However they are worded, all statements below give machine-learned estimates of the named method's results, not calculations or measurements. Some random noise has been added.

For the work of separation after relaxation of Cr(110) bonded to rock salt-type TaC(110) with O at 2.4 atoms per nm² in between (remark: not checked against measurements), surrogate r2SCAN yields 4.3 J/m2.
In the case of FeSi-type CoSi(110) coated with CuZn(110), with 12.9 O atoms per square nanometre at the boundary (remark: this method has passed no lab check, and failed one on pairs that react), the relaxed work of separation (cost per unit area of detaching the film, with the impurity on the more favourable face) from surrogate r2SCAN+rVV10 is 1.0 J/m².
The surrogate r2SCAN+rVV10 result for the interfacial work of separation of Pd(111) on rock salt-type CaO(110) with C at 13.2 atoms per nm² trapped beneath the film (remark: this method failed a lab check: a work of adhesion's change between two substrates) is about 1.9 J/m2.
Applied to a layer of Cr(110) on a substrate of NaF(001) (rock salt structure) with 8.0 atoms/nm² of Cl sandwiched between them (remark: not checked against measurements), surrogate r2SCAN gives the work of separation as 0.2 J/m2.
The film-substrate work of separation (including relaxation, with the impurity remaining on the surface where it is more stable) obtained with surrogate r2SCAN+rVV10 for β-YF3-type YF3(010) covered first with S impurities at 5.4e14 cm⁻² and then with Mg(0001) (remark: this method failed a lab check: a work of adhesion's change between two substrates) is about 0.56 J/m2.
Using surrogate r2SCAN+rVV10, we find that the interfacial work of separation for CuPd(110)/spinel-type ZnGa2O4(001) with H at 5.8 atoms per nm² between film and substrate (remark: this method failed a lab check: a work of adhesion's change between two substrates) is 1.0 J/m2.
With exchange and correlation described by surrogate r2SCAN, the work of separation (relaxed, with the impurity staying on whichever surface gives the lower energy) for Mo(110) bonded to rock salt-type TaN(001) with Cr at 3/4 monolayer coverage in between (remark: not checked against measurements) is 3.93 J/m2.
In surrogate r2SCAN+rVV10, the relaxed work of separation (cost per unit area of detaching the film, with the impurity on the more favourable face) associated with Rh(001) on spinel-type MgGa2O4(001) with a sheet density of 7.2e14 S atoms per cm² between them (remark: this method failed a lab check: a work of adhesion's change between two substrates) is about 0.4 J/m².
Going by surrogate r2SCAN+rVV10, the relaxed work of separation (impurity left on the energetically preferred surface) for Ag(111)/baddeleyite-type HfO2(111) with an amount of S equivalent to 0.57 ML between film and substrate (remark: this method failed a lab check: a work of adhesion's change between two substrates) should be 0.5 J/m2.
At the surrogate r2SCAN+rVV10 level, the film-substrate work of separation (including relaxation, with the impurity remaining on the surface where it is more stable) for Ni(001) on zinc blende-type SiC(110) with B at a coverage of 3/4 ML between them (remark: this method failed its lab check) is 3.0 J/m².
